Estimates, from a fitted model

Columns: ML-estimated forbidden gap [eV]; ML-estimated formation enthalpy [eV/atom]; ML-estimated static dielectric constant ε_s; ML-estimated bulk modulus [GPa]; ML-estimated Debye temperature [kelvin]
thallium indium tin oxide Tl0.8In0.9Sn0.1O2 | 3.0 -1.46 29.8 83 250
Cs2CdS2 | 3.5 -1.20 8.7 20.7 150
Cs2S2O7 | 7.3 -1.91 5.6 17.2 190
Fe0.001SePb0.999 | 0.24 -0.50 242 52 160
BaIn4P4Se | 1.2 -0.66 15.2 54 260
Cs2HgTe0.1Se1.9H4O2 | 2.2 -0.91 9.1 16.4 140
sodium yttrium tantalum chloride Na2.5Y0.93Ta0.07Cl6 | 5.4 -2.29 6.3 18.0 230
samarium cadmium arsenide SmCd3As3 (P63/mmc) | 0.43 -0.58 23.0 57 230
P4/nbm K3NaSn3S0.01Se7.99 | 2.2 -0.87 10.0 16.4 150
CeTmSe3 | 1.1 -2.14 19.2 71 230
BeAlSbSe | 2.2 -0.51 9.8 67 340
Cu0.3In0.7Cr2Se4 | 1.0 -0.67 12.9 71 240
Cmcm RbTb2AgSe4 | 1.8 -1.67 13.2 46.5 210
cesium indium selenide Cs2In2Se5 | 2.2 -0.98 9.9 17.2 130
strontium silver chloride SrAgCl4 | 3.5 -1.73 7.2 30.1 180
La4Fe(AsS5)2 | 1.3 -1.62 17.3 58 270